Estimates, from a fitted model

ML-estimated bandgap [eV]:
NaTbO$_{2}$ 5.56
In$_{0.2}$Ga$_{0.8}$Te 1.05
CdC$_{0.9}$N$_{0.1}$O$_{3}$ 4.50
AlS0.7Se0.3O3F 5.63
Lu3PS7 2.59
Na2Zn3SnP4 1.26
Sc0.27Ga0.73N 3.64
Ti$_{1.7}$La$_{0.3}$O$_{3}$ 0.25
CsPr0.6Dy0.4S2O8 7.06
KTb2Ag3Te5 1.22
CsZn3.2Cd0.8Ga5Te12 1.71
Rb$_{3}$Y$_{3}$SiO$_{8}$ 5.36
Sm$_{3}$La(SeO)$_{3}$ 2.10
Cd3(OI)2 2.72
AlGaS$_{3}$ 3.40
Ag3PS2.34Te1.66 1.63
K$_{6}$Ta$_{3.56}$Nb$_{0.44}$S$_{22}$ 2.00
Ge0.13Sn0.87Sb2Te4 0.35
Sr$_{8}$Zn$_{3}$FeSb$_{3}$N$_{5}$ 0.83
orthorhombic As$_{0.03}$P$_{0.97}$ [Cmce, #64] 0.32
Zr$_{0.92}$Hf$_{0.08}$S$_{2}$ 1.78
Ho$_{1.84}$Lu$_{0.16}$Sn$_{2}$O$_{7}$ 4.83
Ru0.9Ir0.1S1.9 1.32
Li2Ce(VO4)2 [P21/c] 2.32
SrYCuS$_{3}$ 2.55
Mn3P7O19 [P63/m] 5.86
Gd1.6Bi0.4Te3 0.39
cubic LiAl$_{0.8}$Dy$_{0.2}$Si [F$\bar{4}$3m, #216] 0.53
AuGa5O8 [P-42c] 3.05
Bi2Nb4O11 2.44
Gd$_{3.56}$Sc$_{0.44}$S$_{6}$ 2.12
cubic TaCu$_{3}$S$_{3.68}$I$_{0.32}$ [P$\bar{4}$3m, #215] 2.71